C7H17Br3NOTa in No. 2 by ML-r²SCAN -> r²SCAN bandgap excluding SOC 2.80 eV
GaMnF5 in C2/c by ML-r²SCAN -> r²SCAN bandgap excluding SOC 2.99 eV
Bi3Ca3La in No. 198 by ML-r²SCAN -> r²SCAN bandgap excluding SOC 0.98 eV
LiNa2Se4Ta in No. 121 by ML-r²SCAN -> r²SCAN bandgap excluding SOC 2.28 eV
AgAs(PO4)2 in C2/m by ML-r²SCAN -> r²SCAN bandgap excluding SOC 1.90 eV
La3O9SbSn in No. 4 by ML-r²SCAN -> r²SCAN bandgap excluding SOC 3.77 eV
ZnBeS2 in I-4m2 by ML-r²SCAN -> r²SCAN bandgap excluding SOC 3.54 eV
Cl28Pb9Rb4Sr3 in No. 2 by ML-r²SCAN -> r²SCAN bandgap excluding SOC 3.98 eV
H4N2O7Si6Sn in No. 119 by ML-r²SCAN -> r²SCAN bandgap excluding SOC 3.74 eV
K3O3PTe in No. 161 by ML-r²SCAN -> r²SCAN bandgap excluding SOC 3.67 eV
AsBMg3O3 in No. 194 by ML-r²SCAN -> r²SCAN bandgap excluding SOC 2.79 eV
SSi in No. 36 by ML-r²SCAN -> r²SCAN bandgap excluding SOC 0.50 eV
C16H11ClN2O4 in No. 2 by ML-r²SCAN -> r²SCAN bandgap excluding SOC 2.36 eV
BiK2Se4 in No. 12 by ML-r²SCAN -> r²SCAN bandgap excluding SOC 1.06 eV
C12H6Te4 in No. 5 by ML-r²SCAN -> r²SCAN bandgap excluding SOC 1.41 eV
AsCl9HLi2Tl3 in No. 43 by ML-r²SCAN -> r²SCAN bandgap excluding SOC 3.11 eV
I3NNa6 in No. 87 by ML-r²SCAN -> r²SCAN bandgap excluding SOC 1.89 eV
NiRb2S2 in No. 71 by ML-r²SCAN -> r²SCAN bandgap excluding SOC 1.16 eV
CaLuAl3OS6 in P21 by ML-r²SCAN -> r²SCAN bandgap excluding SOC 3.75 eV
As2FrS8Ta in No. 12 by ML-r²SCAN -> r²SCAN bandgap excluding SOC 1.28 eV
Cs3La2AcSe6 in C2/m by ML-r²SCAN -> r²SCAN bandgap excluding SOC 2.61 eV
Cl2F8H10N4Si24 in No. 2 by ML-r²SCAN -> r²SCAN bandgap excluding SOC 1.81 eV
BeN2Si in No. 33 by ML-r²SCAN -> r²SCAN bandgap excluding SOC 5.82 eV
F8Na2W in No. 121 by ML-r²SCAN -> r²SCAN bandgap excluding SOC 4.61 eV
AgF6YZn in No. 163 by ML-r²SCAN -> r²SCAN bandgap excluding SOC 3.04 eV
As2CaCdSr in No. 36 by ML-r²SCAN -> r²SCAN bandgap excluding SOC 1.11 eV
AgCl4CsRb2 in No. 63 by ML-r²SCAN -> r²SCAN bandgap excluding SOC 3.85 eV
C2H5Tl2NO5S2 in No. 14 by ML-r²SCAN -> r²SCAN bandgap excluding SOC 3.78 eV
Ag3CuSe2 in No. 72 by ML-r²SCAN -> r²SCAN bandgap excluding SOC 0.42 eV
In12H11ClO4Se in P-1 by ML-r²SCAN -> r²SCAN bandgap excluding SOC 1.46 eV
HgI6K2Mg in No. 1 by ML-r²SCAN -> r²SCAN bandgap excluding SOC 2.29 eV
Cl2CsF in No. 123 by ML-r²SCAN -> r²SCAN bandgap excluding SOC 2.83 eV